| Compound | Space group | Theory | Electron effective mass [m_e] |
|---|---|---|---|
| C6H10Br2HgN2S4 | P-1 | ML-r²SCAN+rVV10 | 3 |